Estimated by a model fitted to DFT

wurtzite GaN, Cl_N substitutional defect with a vacancy on the N sublattice as its nearest neighbour / ML-estimated HSE06 (remark: shallow levels aren't counted) / +2/+1 level, VBM-referenced 2.24 eV
4H-SiC [P63mc], complex of a Be atom occupying a Si site and a Cl interstitial / estimated HSE06 (remark: shallow levels aren't counted) / +1/0 thermodynamic level (from VBM) 0.34 eV